cubic Mg3NF3(100) with a cubic Li2S(110) overlayer was studied in ML-r2SCAN+rVV10 with HSE06 band edges, where its VBO (Li2S relative to Mg3NF3) equals 0.7 eV.
Within ML-DFT (r2SCAN), the (10-14) surface plane of Fe7Nb6 (#166) is found to have a work function Φ of 4.0 eV.
Ni2Ga2VTaHfY (#38) was studied in ML-DFT (r2SCAN), where its formation energy per atom equals -0.5 eV/atom.
Within ML-HSE06 + SOC, InGaAs (In content 31.25%)/In0.3125Ga0.6875As0.0625P0.9375 (substrate: Ge(001)) (remark: this method failed a lab check) is found to have a CBO (In0.3125Ga0.6875As0.0625P0.9375 relative to In0.3125Ga0.6875As) of 0.5 eV.
A native strontium interstitial (Sr(i)) in ReAlSrAsO8 (#10) (in the growth that favours it most) was studied in ML-r2SCAN with HSE06 band edges (remark: further charges may be stable), where its formation energy with the Fermi level at midgap equals 4.0 eV.
Al5ZrGe3O7 (#187) was studied in ML-DFT-PBEsol, where its shear modulus μ equals 69 GPa.
Within ML-DFT (r2SCAN), Ga2IrSr (#8) is found to have a plasma frequency of 4.0 eV.
The (101) surface plane of VErS4 (#141) (from the bulk band edges) was studied in ML-DFT (r2SCAN) (remark: 4f levels left out), where its ionization potential equals 5.9 eV.
amorphous Si-B-O-N (cation ratio Si:B = 95:5, N/(N+O) = 0.83) was studied in ML-r2SCAN with HSE06's shift (remark: a learned potential made the glass; this method failed a lab check), where its estimated Tauc band gap equals 4.6 eV.
Within ML-r2SCAN+U and HSE06, ordered NiGe0.0625Si0.9375O3 (#1) is found to have an electronic contribution to the dielectric constant of 3.1.
Within ML-r2SCAN+rVV10, WS2 monolayer supported on Sb(0001) is found to have an unrelaxed separation energy per unit area of 0.3 J m-2.
amorphous La-Si-O-N (cation ratio La:Si = 65:35, N/(N+O) = 0.1) was studied in ML-hybrid DFT (HSE06) (remark: a learned potential made the glass), where its estimated electronic gap counting tail states equals 4.6 eV.